Predictions of a model fitted to DFT for known or invented materials (not calculations):

We ran ML-HSE on non-crystalline Ge25Sb23Te24Se28 (at.%) (remark: a learned potential made the glass) and found that its estimated energy gap excluding band tails is 1.45 eV. When the Fe2Mg7 (2-1-12) surface [P-31m, no. 162] is calculated with ML-r²SCAN, the E_surf is 0.88 J/m^2. We ran ML-r²SCAN on Mg3Te2Se [P21] and found that its high-frequency dielectric constant ε∞ (r2SCAN) is 4.76. We ran ML-HSE06+SOC on AlP/Al0.375Ga0.625As0.75Sb0.25 (substrate: GaAs(001)) (remark: this method failed a lab check) and found that its valence band offset of AlP with respect to Al0.375Ga0.625As0.75Sb0.25 is -1.16 eV. When SmZnAs [Pnma, no. 62] is calculated with ML-r²SCAN (remark: 4f levels left out), the estimated energy gap is 0.00 eV. When MgCo2F6 [P-31m, no. 162] (at a temperature of 300 K) is calculated with ML-r2SCAN+U, the lattice thermal conductivity κl in the absence of isotopic disorder is 8.3 W/mK. When Nb3Ga on Si(001), with segregated Zn is calculated with ML-r2SCAN with HSE06 band edges (remark: this method failed a lab check), the Schottky barrier to the conduction band is 0.36 eV. When Ba2Li6NbH6N7 [Pnnm, no. 58] is calculated with ML-r²SCAN, the effective mass of holes is 2.81 m_e. When K2RaGe7As10N10 [Pc, no. 7] is calculated with ML-r²SCAN, the high-frequency dielectric constant ε∞ (r2SCAN) is 6.36. When crystalline NiVC2 on amorphous HfO2 with 2 O/nm² between them is calculated with ML-r²SCAN (remark: a learned potential made the glass; this method failed a lab check), the WF_eff is 4.27 eV. We ran ML-r2SCAN+rVV10 on Ca2Si3O8 [C2/m, no. 12] and found that its κL (avg., isotopically pure, 300 K, r2SCAN-BTE) is 7.2 W/mK. When the InSnAsSe4 (103) surface [I-42m, no. 121] (from the bulk band edges) is calculated with ML-HSE, the valence band maximum below the vacuum level is 5.21 eV.